* NaLiHgSiS4 (space group P-1, #2), Sn_Si: ML-r2SCAN with HSE06 band edges (remark: further charges may be stable) (+/0) CTL above the VBM 0.56 eV
* Pn-3m Cu2O(110) deposited on I-42d ZnSnAs2(110): ML-r2SCAN+rVV10 with HSE06 band edges ΔE_v (film relative to the substrate) -0.44 eV
* amorphous Sb81Ta19 oxide: ML-DFT-r2SCAN (remark: a learned potential made the glass) estimated bandgap with tail states 2.62 eV
* Co(0001)/LiNbO3(11−20) stack: ML-r2SCAN+rVV10 with HSE06 band edges Schottky barrier height for electrons 1.05 eV
* Pm-3m YMg(100)/F-43m ZnSe(100) interface: ML-r2SCAN+rVV10 with HSE06 band edges (remark: this method failed a lab check) Schottky barrier height for electrons 0.84 eV
* LiAgSiS3 (space group Cc, #9), Hg_Si, at the chemical potential limit most favorable to the defect: ML-r2SCAN+rVV10 with HSE06 band edges (remark: further charges may be stable) ΔH_f (E_F = E_VBM + E_g/2) 1.00 eV
* a-Ge34Si5Se61: ML-DFT-HSE06 (remark: a learned potential made the glass) estimated E_g excluding tail states 2.15 eV
* Ca2InNbO6(001) surface (space group P21/c, #14), from the bulk band edges: ML-DFT-HSE06 E_vac − E_VBM 6.46 eV
* Cr6Ag3Te8S4 (space group R-3m, #166): ML-r2SCAN+rVV10 compression modulus 57 GPa
* Fm-3m TaN(100)/F-43m CdS(111)A interface, fit 2: ML-r2SCAN+rVV10 (remark: this method failed a lab check) work of separation 1.14 J/m2
* Cr7GaNiSe4S8 (space group Cm, #8): ML-DFT-r2SCAN (remark: without LO-TO splitting) highest phonon wavenumber at q = 0 (without LO–TO splitting) 365 cm⁻¹
* CoZn13/4H-SiC(000-1) Schottky junction: ML-r2SCAN with HSE06 band edges (remark: this method failed a lab check) Schottky barrier height for electrons 2.45 eV